Estimates from a network trained on simulations for possibly hypothetical materials

ML-r2SCAN+rVV10 predicts that monoclinic Y4SbAs2P (space group P2/m) has an ε″ (interband, 1.5 eV) of 11.
ML-r2SCAN+rVV10, against HSE06's band edges predicts that an interstitial Mg atom in monoclinic NdSb3Te6 (space group P21/m) (remark: 4f levels left out) has an ionization energy of the deepest defect level, measured from the nearer band edge of 0.21 eV.
ML-r2SCAN+rVV10 shifted to the HSE06 gap gives triclinic C16H13NO7Zn (space group P-1) an estimated E_onset − E_g of 0.06 eV.
ML-r2SCAN+rVV10 shifted to the HSE06 gap predicts that monoclinic LaNbB6Se6S6 (space group C2/m) has a real part of the complex refractive index at 589 nm of 2.8.